Estimates for ideal, clean interfaces

compound; theory; remark; result
Fm-3m Fe3Al(100) on C2/m Pt3Si(11-1); estimated r2SCAN+rVV10; -; separation work 4.29 J/m^2
cubic Rh₂P(111) on cubic ScPt₃(111); estimated r2SCAN+rVV10; -; separation work 3.05 J/m^2
Fm-3m K2Te(110) on F-43m InSb(110); estimated r2SCAN+rVV10; -; separation work 0.39 J/m^2
Rh(111) on top of B-terminated ZrB₂(0001); estimated r2SCAN+rVV10; this method has passed no lab check, and failed one on pairs that react; ideal work of separation (W_sep) 5.38 J/m^2
tetragonal In(110) on trigonal CaCd₂P₂(101̄1); estimated r2SCAN+rVV10; this method failed a lab check: work of separation; separation work 0.76 J/m^2
I4/mcm W5Si3(110) on Pnma Pt3Ge2(100); estimated r2SCAN+rVV10; -; separation work 4.19 J/m^2
cubic NdSe(100) on tetragonal In(110); estimated r2SCAN+rVV10; -; separation work 1.01 J/m^2
trigonal Zr₅Te₆(112̄0) on cubic TmAu(110); estimated r2SCAN+rVV10; -; separation work 1.72 J/m^2